Neural-network predictions for known or invented materials

## Fm-3m TiN(100) on F-43m ZnS(100), fit 2
ML-r2SCAN+rVV10 with HSE06 band edges results
remark: this method failed a lab check
Φ_Bn: 0.88 eV

## hexagonal zirconium diboride (101̄1)/rhombohedral cadmium chloride (0001) contact
ML-r2SCAN+rVV10 with HSE06 band edges results
remark: this method failed a lab check
Φ_Bn: 0.32 eV

## rhombohedral antimony(0001)/trigonal strontium metaantimonate (112̄0) contact
ML-r2SCAN+rVV10 with HSE06 band edges results
remark: this method failed a lab check
Φ_Bn: 1.13 eV

## tetragonal tantalum arsenide (001)/rhombohedral LaCuO₂(112̄0) contact, coincidence cell 3
ML-r2SCAN+rVV10 with HSE06 band edges results
remark: this method failed a lab check
Φ_Bn: 0.95 eV

## cubic FeCo(110)/orthorhombic tetraindium triselenide (010) contact
ML-r2SCAN+rVV10 with HSE06 band edges results
remark: this method failed a lab check
Φ_Bn: 0.09 eV

## bcc sodium(110)/orthorhombic scandium(III) telluride (001) contact
ML-r2SCAN+rVV10 with HSE06 band edges results
remark: this method failed a lab check
Φ_Bn: 0.01 eV

## L12 ScRh₃(100)/trigonal silicon nitride (101̄0) contact
ML-r2SCAN+rVV10 with HSE06 band edges results
remark: this method failed a lab check
Φ_Bn: 3.94 eV

## monoclinic Ir₄Si₅(001)/trigonal Ge₂As₂Te₅(0001) contact
ML-r2SCAN+rVV10 with HSE06 band edges results
remark: this method failed a lab check
Φ_Bn: 0.06 eV

## tetragonal Ti₅Te₄(110)/cubic silver oxide (100) contact
ML-r2SCAN+rVV10 with HSE06 band edges results
remark: this method failed a lab check
Φ_Bn: 0.01 eV

## hexagonal ruthenium(0001)/rhombohedral Ba₃Nb₂O₈(011̄2) contact
ML-r2SCAN+rVV10 with HSE06 band edges results
remark: this method failed a lab check
Φ_Bn: 2.34 eV

## P63/mmc AuSn(0001) on Aea2 Si2CN4(100)
ML-r2SCAN+rVV10 with HSE06 band edges results
remark: this method failed a lab check
Φ_Bn: 3.49 eV

## cubic LaPt₂(111)/cubic cadmium fluoride (111) contact
ML-r2SCAN+rVV10 with HSE06 band edges results
remark: this method failed a lab check
Φ_Bn: 0.08 eV

## orthorhombic CaAg(010)/monoclinic AlGa₃N₄(010) [wurtzite (11-20)] contact
ML-r2SCAN+rVV10 with HSE06 band edges results
remark: this method failed a lab check
Φ_Bn: 1.37 eV

## Fm-3m PrH2(111) on R-3m RbPrSe2(0001)
ML-r2SCAN+rVV10 with HSE06 band edges results
remark: this method failed a lab check; 4f levels left out
Φ_Bn: 1.97 eV

## P6/mmm NdGa2(10-11) on P-4m2 InGaSb2(001) [zincblende (100)]
ML-r2SCAN+rVV10 with HSE06 band edges results
remark: this method failed a lab check; 4f levels left out
Φ_Bn: 0.06 eV

## Cmcm ScSi(111) on R-3m KLaO2(10-14)
ML-r2SCAN+rVV10 with HSE06 band edges results
remark: this method failed a lab check
Φ_Bn: 1.66 eV

## fcc rhodium(110)/tetragonal CdZnTe₂(100) [zincblende (110)] contact
ML-r2SCAN+rVV10 with HSE06 band edges results
remark: this method failed a lab check
Φ_Bn: 0.65 eV

## Fm-3m Pb(100) on I-42d CuGaSe2(110)
ML-r2SCAN+rVV10 with HSE06 band edges results
remark: this method failed a lab check
Φ_Bn: 0.60 eV

## bcc tungsten(100)/cubic germanium telluride (100) contact
ML-r2SCAN+rVV10 with HSE06 band edges results
remark: this method failed a lab check
Φ_Bn: 0.35 eV

## cubic titanium nitride (100)/hexagonal gallium nitride (101̄0) contact
ML-r2SCAN+rVV10 with HSE06 band edges results
remark: this method failed a lab check
Φ_Bn: 0.97 eV

## orthorhombic Y₄C₅(100)/rock-salt magnesium oxide (100) contact
ML-r2SCAN+rVV10 with HSE06 band edges results
remark: this method failed a lab check
Φ_Bn: 2.46 eV

## NiAs-type rhodium monotelluride (101̄0)/rhombohedral copper gallium oxide (011̄2) contact
ML-r2SCAN+rVV10 with HSE06 band edges results
remark: this method failed a lab check
Φ_Bn: 1.35 eV

## Pm-3m NbRh3(100) on I-42d CuBS2(110)
ML-r2SCAN+rVV10 with HSE06 band edges results
remark: this method failed a lab check
Φ_Bn: 1.37 eV

## B2 TiTc(100)/monoclinic CuNbO₃(021) contact
ML-r2SCAN+rVV10 with HSE06 band edges results
remark: this method failed a lab check
Φ_Bn: 0.48 eV

## tetragonal titanium aluminide (101)/orthorhombic calcium scandate (001) contact
ML-r2SCAN+rVV10 with HSE06 band edges results
remark: this method failed a lab check
Φ_Bn: 1.03 eV

## P-62m TaN(10-11) on P63/mmc K3Sb(0001)
ML-r2SCAN+rVV10 with HSE06 band edges results
remark: this method failed a lab check
Φ_Bn: -0.15 eV

## monoclinic CuAl(101̄)/CdSb-type zinc monoarsenide (010) contact
ML-r2SCAN+rVV10 with HSE06 band edges results
remark: this method failed a lab check
Φ_Bn: 0.75 eV

## tetragonal Hf₃Si₂(110)/zinc-blende beryllium telluride (110) contact
ML-r2SCAN+rVV10 with HSE06 band edges results
remark: this method failed a lab check
Φ_Bn: 1.15 eV

## monoclinic molybdenum dioxide (100)/orthorhombic magnesium silicon nitride (100) contact
ML-r2SCAN+rVV10 with HSE06 band edges results
remark: this method failed a lab check
Φ_Bn: 3.41 eV

## delafossite PtCoO₂(0001)/wurtz-stannite Cu₂MgSiS₄(010) contact
ML-r2SCAN+rVV10 with HSE06 band edges results
remark: this method failed a lab check
Φ_Bn: 1.82 eV

## P63/mmc Nb2AlC(0001) on I-42d ZnGeAs2(101)
ML-r2SCAN+rVV10 with HSE06 band edges results
remark: this method failed a lab check
Φ_Bn: 0.76 eV

## Im-3m Ta(110) on I-42d CuPN2(100)
ML-r2SCAN+rVV10 with HSE06 band edges results
remark: this method failed a lab check
Φ_Bn: 1.93 eV